{"formula": "TaNb₄W₄ (001) surface", "sg": "I4/mmm", "xc": "ML-DFT-r2SCAN", "surface energy [J/m2]": 3.0}
{"formula": "MgCd₂S₃", "sg": "Imm2", "case": "F dopant on a S site (F_S)", "xc": "ML-r2SCAN with HSE06 band edges", "remark": "further charges may be stable", "transition level above valence band (0/-1) [eV]": 2.4}
{"formula": "MgF2", "sg": "P42/mnm", "case": "O on F's site, in the growth that favours it most", "xc": "ML-r2SCAN with HSE06 band edges", "remark": "further charges may be stable", "formation energy with Fermi level in mid gap [eV]": 1.6}
{"formula": "LiUO₄", "sg": "Ima2", "xc": "ML-DFT-r2SCAN", "hole mass [m_e]": 2.4}
{"formula": "AlGaAs₂ (100) [P-4m2] [zincblende (110)] contacted by TaB₂ (10-11) [P6/mmm]", "xc": "ML-r2SCAN+rVV10 with HSE06 band edges", "remark": "this method failed a lab check", "electron barrier [eV]": 0.7}
{"formula": "Sr3La3Zr3Sc2AlO18", "sg": "P1", "xc": "ML-DFT-r2SCAN", "hole mass [m_e]": 4}
{"formula": "Sr₁₂Eu₃Bi₉IrI₆", "sg": "Cmmm", "xc": "ML-r2SCAN+rVV10", "energy of formation [eV/atom]": -1.3}
{"formula": "La(001) on Al-ended V2AlC(0001) (211 MAX structure)", "xc": "ML-r2SCAN+rVV10", "remark": "this method failed a lab check", "work of separation [J/m²]": 2.3}
{"formula": "ScBO₂Se", "sg": "Cmc2₁", "xc": "ML-HSEsol", "static permittivity": 9}
{"formula": "CMoGe", "sg": "Pnma", "case": "(Mo_C + C_Mo) defect complex, charge: 0", "xc": "ML-DFT-r2SCAN", "energy to exchange two nearby atoms [eV]": 5.7}
{"formula": "HfTi₁₈Fe₄Si₉", "sg": "P-4m2", "xc": "ML-DFT-PBEsol", "shear modulus [GPa]": 81}
{"formula": "Ti₁₂Mn₃₂AlAu₃", "sg": "P-31m", "xc": "ML-DFT-r2SCAN", "bulk modulus [GPa]": 83}
{"formula": "CsLi₄NbO₅", "sg": "P-1", "case": "Li vacancy (V_Li)", "xc": "ML-DFT-HSE06", "remark": "further charges may be stable", "transition level above valence band (0/-1) [eV]": 0.9}
{"formula": "SrCoNiN₂", "sg": "I4mm", "xc": "ML-DFT-r2SCAN", "plasma frequency [eV]": 2.4}
{"formula": "Li₁₀PbSi₂O₁₀", "sg": "C2/m", "xc": "ML-DFT-r2SCAN", "estimated band gap [eV]": 3.8}
{"formula": "RbLuS₂ (10-14) [R-3m] contacted by HoAs (100) [Fm-3m]", "xc": "ML-r2SCAN+rVV10 with HSE06 band edges", "remark": "this method failed a lab check; 4f levels left out", "electron barrier [eV]": 1.2}
{"formula": "amorphous SiO2/HfO2 with an oxide layer of 75% C and 25% In", "xc": "ML-DFT-r2SCAN", "remark": "a learned potential made the glass; this method failed a lab check; the HfO2 is largely crystalline", "threshold shift [V]": -0.44}
{"formula": "InAlAs (In content 87.5%)/HgZnTe (Hg content 18.75%) heterostructure on a (001) In₀.₁₂₅Al₀.₈₇₅Sb substrate", "xc": "ML-HSE06 with spin–orbit coupling", "remark": "this method failed a lab check", "electron barrier from the first layer into the second [eV]": 1.1}
{"formula": "SrCa₈Cu₂As₇Pt₁₄ (11-1) surface", "sg": "Cm", "xc": "ML-DFT-r2SCAN", "work function [eV]": 3.7}
{"formula": "CaAgAsS₄", "sg": "I-4", "xc": "ML-r2SCAN+rVV10", "mean electron mass [m_e]": 1.8}
{"formula": "Be₄PoTe₃", "sg": "I-42m", "case": "T/K = 300", "xc": "ML-r2SCAN+rVV10", "isotopically pure lattice thermal conductivity [W/(m K)]": 51}
{"formula": "In₄SbTe₃", "sg": "Pm-3m", "xc": "ML-r2SCAN+rVV10", "plasma frequency [eV]": 5.9}
{"formula": "interface between Sb (0001) and AlPO₄ (10−12)", "xc": "ML-r2SCAN+rVV10 with HSE06 band edges", "electron barrier [eV]": 2.6}
{"formula": "Fe on Cd₂SeTe (001)", "xc": "ML-DFT-r2SCAN", "interface energy [J/m²]": 3.1}